Calculated results with some random noise added

approximate hybrid DFT (HSE06) run on hafnium zirconium oxide HfZrO₄ [#7], Mg replacing Hf complexed with Sr replacing Hf, modeled as an ordered alloy (remark: the host may rearrange around Mg_Hf–Sr_Hf(+1)) finished: (1+/0) CTL above the VBM = 0.39 eV
approximate hybrid DFT (HSE06) run on monoclinic HfO₂, In replacing Hf complexed with Ta replacing Hf finished: (0/1−) CTL above the VBM = 4.68 eV